Estimated by a model fitted to DFT

compound; symmetry; case; functional; result
C; -; O on C moving with a neighbouring V_C with charge -2, diamond-cubic; ML-predicted r2SCAN; activation energy for migration 6.03 eV
3C-SiC; -; -1 state of vacancy-mediated Ru_C (V_C partner); estimated r2SCAN; diffusion barrier 4.76 eV
ZnTe; F-43m; vanadium migration by the interstitial mechanism, zinc-blende, charge +3; ML-predicted r²SCAN; migration barrier 1.28 eV
InP; F-43m; mobile interstitial Ni carrying total charge +2, zinc-blende; surrogate HSE06; activation energy for migration 0.87 eV